Predictions of a model fitted to DFT for materials that may not exist (not first-principles results)

We ran ML-r2SCAN+rVV10 on C5H12Cl2N4OZn (P-1) and found that its formation energy is -0.40 eV per atom.
We ran ML-r2SCAN+rVV10 on C27H18Br2 (C2) and found that its formation energy is 0.05 eV per atom.